Estimates, from a fitted model

# ML-estimated band gap [electron-volts]; ML-estimated Debye temperature [K]; ML-estimated volume modulus [GPa]
Ba1 Sb2 Sr1 Zn1 = 0.61 200 37
Fe0.98S0.2Te0.8 = 0.54 200 37
In0.91Ga0.09P [F-43m] = 1.47 310 70
B6 K3 O13 P1 = 6.60 460 45
La2 S9 Sb2 Tl2 = 1.83 200 30
Ga0.99B0.01As = 1.41 350 76
Ag13 Cl4 Li1 N10 P4 = 2.37 210 69
Rb0.2K0.8Nd2Se6 = 1.43 200 38
Al0.61Ga0.39As = 2.15 360 75
CuAl0.68Ga0.32O2 = 3.01 560 190
Ba1 Na2 Te2 [Pnma] = 2.92 180 24
Ca2CdSeO6 = 3.90 430 120
TiBe0.48Co0.52O3 = 2.20 620 180
C4 Ca2 Hf2 Mg1 N6 [C2/m] = 3.14 380 90
BiOBr0.28I0.72 = 1.78 150 40
Hf2 K2 Te6 Zn1 = 0.99 150 21
MgCd1.3Zn0.7Te3 = 2.22 180 41
Hg0.97Ba0.03S = 1.77 150 34
Ca3Si0.54Ge0.46O = 0.81 450 67
SePb0.8Ag0.2 = 0.40 160 50
Ag1 Bi1 Hg1 Se3 = 0.75 140 40
Sr2ZnO3 = 4.15 410 100
Ba1 Cu1 O1 S1 = 1.51 260 58
Br4 Co1 Hg3 Se2 = 2.04 120 22